Substitutional F on the S site in ZrS3 (zirconium trisulphide) in P2_1/m was studied in ML-HSE06 (remark: further charges may be stable), where its ε(0/+1) − Ev equals 1.9 eV. Zr2Si (dizirconium silicide) in I4/mcm was studied in ML-r²SCAN, quasi-harmonic to first order, where its r²SCAN orientation-averaged coefficient of linear thermal expansion at room temperature equals 7 ×10⁻⁶ K⁻¹. Y2S3 in Imm2 was studied in ML-r²SCAN and r²SCAN+rVV10, where its total (electronic + ionic) dielectric constant equals 14. amorphous Si54Al27Ta9H10 at 2.353 g/cm³ was studied in ML-r²SCAN+rVV10 (remark: a learned potential made the glass), where its modulus of elasticity in tension equals 115 GPa. Within ML-r2SCAN, Fe7Co4Ga in C2/m is found to have an unscreened plasma frequency of 5.5 eV. A neutral Cs vacancy in Cs2AgAuCl6 in I4/mmm (Cs-rich) was studied in ML-r²SCAN+rVV10, where its E_form equals 5.2 eV. Within ML-r2SCAN, Mn3GaC on Si(001) is found to have an areal energy density of the interface of 2.2 J m⁻². Within ML-r2SCAN, S8RuSb2 in Immm is found to have a bulk modulus B0 of 37 GPa. Within ML-r²SCAN+rVV10 with HSE06 band edges, rhombohedral GeTe (11-20)/TiO2 (100) [P4_2/mnm] is found to have a valence band offset (GeTe relative to TiO2) of 3.1 eV. Within ML-r2SCAN, dilute-limit Cr incorporation in Pd (palladium) in Fm-3m is found to have an enthalpy of solution from the pure element of -0.7 eV. the GaN/Al0.875In0.125N heterojunction grown on AlN(10−10) was studied in ML-HSE06+SOC (remark: this method failed a lab check), where its valence band offset (GaN relative to In0.125Al0.875N) equals 0.5 eV. Pm on Ba's site in BaMgThTiO6 in Pc was studied in ML-r²SCAN with HSE06 band edges (remark: further charges may be stable; 4f levels left out), where its ε(0/+1) − Ev equals 4.0 eV. Within ML-r2SCAN, CuNi4Be in Fddd is found to have a bulk modulus B0 of 203 GPa. Within ML-HSE06+SOC, the Ga0.5In0.5As/Sn0.0625Si0.9375 heterojunction grown on Si0.125Ge0.875(001) (remark: this method failed a lab check) is found to have a conduction band offset (Si0.9375Sn0.0625 relative to In0.5Ga0.5As) of -0.2 eV. Within ML-r²SCAN+rVV10, aluminum-carbon-hydrogen glass (35 at.% Al, 38 at.% C and 27 at.% H, mass density 1.849 g cm⁻³) (remark: a learned potential made the glass) is found to have a modulus of elasticity in tension of 109 GPa. The (100) surface of CaGa2Si3N2 in P42/mmc was studied in ML-r2SCAN, where its work function φ equals 3.9 eV. Within ML-r²SCAN with HSE06 band edges, Sm on Mg's site in MgSm2S4 in Fd-3m (in the growth that favours it most) (remark: further charges may be stable) is found to have an energy of defect formation with the Fermi level at the gap centre of -0.2 eV. Within ML-r²SCAN, quasi-harmonic to first order, Hf3AsN3 in I-4 is found to have a r²SCAN orientation-averaged coefficient of linear thermal expansion at room temperature of 6 ×10⁻⁶ K⁻¹. Within ML-r2SCAN, Ba3SiO5 (tribarium silicate) in P31c is found to have a total (electronic + ionic) dielectric constant of 16. 2L-Mg3Zr2O5(OH)4 was studied in ML-r²SCAN+rVV10 (remark: this method failed a lab check), where its energy per unit area required to separate the layers equals 0.54 J m⁻². Within ML-r²SCAN+rVV10, amorphous As52La28Se20 (remark: a learned potential made the glass) is found to have a formation energy of -1.0 eV per atom. TaNb16Si9C4 in P4/mmm was studied in ML-r2SCAN, where its room-temperature resistivity equals 61 μΩ·cm. the β-Ga1.25Al0.75O3/β-In0.5Al0.5GaO3 heterojunction grown on β-Ga2O3(−201) was studied in an ML model of a dielectric-dependent hybrid+SOC (remark: this method failed a lab check), where its conduction band offset (β-Al0.5In0.5GaO3 relative to β-Al0.75Ga1.25O3) equals -0.5 eV. Within ML-r2SCAN, Mg7Ti21Al2Ni13 in I4/mmm is found to have an elastic shear modulus of 52 GPa.